Neural-network predictions (not simulated directly).

crystal & space group & case & functional & remark & result \\
\hline
Li2Ga4InGe4 & C2/m & (10-1) surface & ML-r²SCAN & - & surface energy 0.67 J/m² \\
amorphous HfO$_2$/Pt$_3$Au interface, interfacial oxygen 4.5 nm⁻² & - & - & ML-r²SCAN & a learned potential made the glass & unrelaxed work of separation 2.20 J/m² \\
Zr$_6$Sc$_2$SiIr$_3$ & P6mm & - & ML-r²SCAN & - & formation energy -0.73 eV per atom \\
amorphous 47.6MgO-21.7Al$_2$O$_3$-18.2Ta$_2$O$_5$-12.6SiO$_2$ (mol%) & - & - & ML-r²SCAN & a learned potential made the glass & formation energy -3.00 eV/atom \\
Al$_x$Ga$_{1-x}$Sb (x = 0.5)–In$_x$Ga$_{1-x}$As (x = 0.375) heterointerface (substrate: GaP$_{0.25}$Sb$_{0.75}$(001)) & - & - & ML-HSE06 + spin-orbit coupling & this method failed a lab check & electron barrier from the first layer into the second -0.99 eV \\
PtSiSeS$_2$ & P$\bar{1}$ & - & ML-HSE06 & - & electronic permittivity 6.27 \\
Sb3Cr2O7 & I4/mmm & - & ML-r²SCAN & - & plasma frequency 2.97 eV \\
RbBaTaSe$_4$ & P2$_1$/m & (010)-oriented surface & ML-r2SCAN+rVV10 & - & surface energy 0.26 J/m² \\